Estimates for ideal, clean interfaces

Task: estimate the ML-estimated r²SCAN+rVV10 result for the tetragonal FePt(001)/cubic TiPtSn(100) interface (remark: this method failed a lab check: work of separation).
Answer: work of separation (WoS) 3.8 J m⁻²

Q: What does ML-estimated r²SCAN+rVV10 give for I4/mcm Zr2Si(101) on Fm-3m Ni(110)?
A: The work of separation (WoS) is 4.4 J m⁻².

Task: estimate the ML-estimated r²SCAN+rVV10 result for the palmierite-type Sr3V2O8(01-12)/hexagonal Si3N4(10-10) interface.
Answer: work of separation (WoS) 2 J m⁻²

Task: estimate the ML-estimated r²SCAN+rVV10 result for the orthorhombic NbB(010)/hexagonal Cr2AlC(0001) interface.
Answer: work of separation (WoS) 4.9 J m⁻²

Q: What does ML-estimated r²SCAN+rVV10 give for Fd-3m ZnGa2O4(110) on Pnma LaScO3(001)?
A: The work of separation (WoS) is 2.7 J m⁻².

Q: What does ML-estimated r²SCAN+rVV10 give for the cubic TaIr3(100)/cubic GaP(110) interface (remark: this method failed a lab check: work of separation)?
A: The work of separation (WoS) is 3.9 J m⁻².

Task: estimate the ML-estimated r²SCAN+rVV10 result for the hexagonal PtSn(10-11)/cubic SrSe(100) interface (remark: this method failed a lab check: work of separation).
Answer: work of separation (WoS) 1.1 J m⁻²

Q: What does ML-estimated r²SCAN+rVV10 give for Pm-3m BaMoO3(100) on Fm-3m InTe(100)?
A: The work of separation (WoS) is 1 J m⁻².

Task: estimate the ML-estimated r²SCAN+rVV10 result for the cubic TiIr3(100)/cubic Si(111) interface (remark: this method failed a lab check: work of separation).
Answer: work of separation (WoS) 4.6 J m⁻²

Q: What does ML-estimated r²SCAN+rVV10 give for P4/mbm YB4(001) on I-42m NiSi3P4(100) (remark: this method failed a lab check: work of separation)?
A: The work of separation (WoS) is 2.6 J m⁻².

Task: estimate the ML-estimated r²SCAN+rVV10 result for the cubic CsPbCl3(110)/rhombohedral KNdTe2(10-14) interface.
Answer: work of separation (WoS) 0.4 J m⁻²

Q: What does ML-estimated r²SCAN+rVV10 give for the rhombohedral PdCoO2(01-12)/Mn5Si3-type Y5Si3(10-10) interface?
A: The work of separation (WoS) is 3.4 J m⁻².

Task: estimate the ML-estimated r²SCAN+rVV10 result for the hexagonal Cd(0001)/tetragonal NbP(103) interface.
Answer: work of separation (WoS) 1.2 J m⁻²

Task: estimate the ML-estimated r²SCAN+rVV10 result for the hexagonal WN(10-12)/face-centered cubic Ag(110) interface.
Answer: work of separation (WoS) 2.7 J m⁻²

Q: What does ML-estimated r²SCAN+rVV10 give for the PbFCl-type BaHBr(001)/orthorhombic GaO2H(100) interface?
A: The work of separation (WoS) is 0.6 J m⁻².

Q: What does ML-estimated r²SCAN+rVV10 give for the monoclinic CoGe(110)/cubic CaO(100) interface (remark: this method failed a lab check: work of separation)?
A: The work of separation (WoS) is 0.8 J m⁻².